Estimated by a model fitted to DFT

At the estimated r²SCAN+rVV10 level, InAs (111)A with an AlB<sub>2</sub> (0001) overlayer (remark: this method failed a lab check: work of separation) shows a W<sub>sep</sub> of 0.99 J/m^2.

According to estimated r²SCAN+rVV10, HoHg (100) with a PtGe<sub>2</sub> (010) overlayer has a W<sub>sep</sub> of 3.04 J/m^2.